# Output of a DFT surrogate for materials that may not exist (not first-principles results)

Crystal  Theory  Remark  Estimated optical band gap E$_{g}$ from the Tauc plot [eV]
amorphous Si72B19Zr9 oxynitride with 78% N  ML-r2SCAN with HSE06's shift  a learned potential made the glass; this method failed a lab check  3.65
a-Al$_{0.46}$Ba$_{0.44}$B$_{0.1}$O$_{1.28}$  ML-r2SCAN with HSE06's shift  a learned potential made the glass; this method failed a lab check  5.07
a-Sc$_{0.78}$Zr$_{0.22}$O$_{1.61}$  ML-r2SCAN with HSE06's shift  a learned potential made the glass; this method failed a lab check  5.29
a-Si$_{0.52}$Ti$_{0.25}$Hf$_{0.23}$O$_{2}$  ML-r2SCAN with HSE06's shift  a learned potential made the glass; this method failed a lab check  4.56
amorphous tantalum oxynitride (N/(N+O) = 0.4)  ML-r2SCAN with HSE06's shift  a learned potential made the glass; this method failed a lab check  3.29
amorphous Sn36Si21Te43  ML-r2SCAN with HSE06's shift  a learned potential made the glass; this method failed a lab check  0.50
a-Si$_{0.44}$Zr$_{0.36}$Sn$_{0.2}$O$_{2}$  ML-r2SCAN with HSE06's shift  a learned potential made the glass; this method failed a lab check  4.95
amorphous silicon aluminum zirconium oxynitride (Al/(Si+Al+Zr) = 0.25, Zr/(Si+Al+Zr) = 0.18, N/(N+O) = 0.42)  ML-r2SCAN with HSE06's shift  a learned potential made the glass; this method failed a lab check  3.89
a-Te$_{0.45}$Si$_{0.44}$In$_{0.11}$  ML-r2SCAN with HSE06's shift  a learned potential made the glass; this method failed a lab check  0.88
amorphous Al71Si24B5 oxynitride with 54% N  ML-r2SCAN with HSE06's shift  a learned potential made the glass; this method failed a lab check  4.63
a-Se$_{0.6}$Ge$_{0.24}$In$_{0.16}$  ML-r2SCAN with HSE06's shift  a learned potential made the glass; this method failed a lab check  1.34
amorphous silicon germanium boron oxynitride (Ge/(Si+Ge+B) = 0.17, B/(Si+Ge+B) = 0.15, N/(N+O) = 0.3)  ML-r2SCAN with HSE06's shift  a learned potential made the glass; this method failed a lab check  4.79
amorphous Si62B38 oxynitride with 73% N  ML-r2SCAN with HSE06's shift  a learned potential made the glass; this method failed a lab check  4.56
37.1In2O3-48.5BaO-14.4Bi2O3 glass (mol%)  ML-r2SCAN with HSE06's shift  a learned potential made the glass; this method failed a lab check  2.87
a-Al$_{0.9}$Te$_{0.1}$O$_{1.55}$  ML-r2SCAN with HSE06's shift  a learned potential made the glass; this method failed a lab check  4.68
a-Si$_{0.45}$Zr$_{0.32}$Ca$_{0.23}$O$_{1.77}$  ML-r2SCAN with HSE06's shift  a learned potential made the glass; this method failed a lab check  5.70